At the ML-r²SCAN+rVV10 with HSE06 band edges level, a film of ScNiSb(110) (F-43m) on SiO2(10-10) (P3221), fit 2 shows a valence band offset of ScNiSb with respect to SiO2 of 4.65 eV.
According to ML-r²SCAN+rVV10 with HSE06 band edges, P-31m PbSb2O6(11-20) on I-42d AgAlS2(101), fit 2 has a valence band offset of PbSb2O6 with respect to AgAlS2 of -1.37 eV.
At the ML-r²SCAN+rVV10 with HSE06 band edges level, a film of LaAlO3(0001) (R-3c) on GaTaO4(001) (Pbcn) shows a valence band offset of LaAlO3 with respect to GaTaO4 of 0.05 eV.
At the ML-r²SCAN+rVV10 with HSE06 band edges level, a film of TlSe(110) (I4/mcm) on Ba2ZnN2(101) (I4/mmm) shows a valence band offset of TlSe with respect to Ba2ZnN2 of 0.01 eV.